Note: every value here is a machine-learned estimate of the named method's result; none was calculated or measured. Some random noise has been added.

[surrogate HSE06] The total complex binding energy (summed formation energies of the neutral constituents minus that of the neutral cluster) for the vacancy-dopant cluster N2GaV in Si (Fd-3m) is about 6.1 eV.
For the neutral-pair binding energy (positive when the pair is more stable than its separate neutral parts) of the N_i defect next to an extra S atom between lattice sites in SiGe, ordered as zinc blende (the real alloy is random), surrogate HSE06 yields 1.04 eV.
For a single Pd interstitial added to a vacancy whose nearest neighbours include three Mg in Si (remark: all defects neutral), surrogate HSE06 gives the binding energy of the added interstitial as 2.6 eV.
At the surrogate HSE06 level, the overall binding energy for the vacancy-centred BAs2V cluster in silicon (remark: all defects neutral) is 3.98 eV.
Next is Zr substituting for Si next to a substitutional H atom in silicon, where surrogate HSE06 puts the association energy (energy released on pairing, with all species neutral) at 2.9 eV.
Note that the surrogate HSE06 cumulative binding energy for the vacancy-centred SnSb2V cluster in Ge (remark: all defects neutral) is 3.6 eV.
Turning to the complex formed when the Pt interstitial joins a cluster of four N substituted next to a vacancy in germanium (remark: all defects neutral), the surrogate HSE06 stepwise interstitial binding energy amounts to about 0.9 eV.
